* Fm-3m Ni(100) on P63mc BeO(11-20): ML-r²SCAN+rVV10 (remark: this method failed a lab check) work of separation 1.19 J/m²
* Fm-3m VH2(111) on P21/m Pt6Si5(001): ML-r²SCAN+rVV10 (remark: this method failed a lab check) work of separation 2.36 J/m²